Surrogate-model predictions

{"formula": "CaF2", "sg": "Fm-3m", "case": "As migration by the interstitial mechanism, fluorite-type, charge -1", "xc": "surrogate HSE", "migration barrier [eV]": 0.62}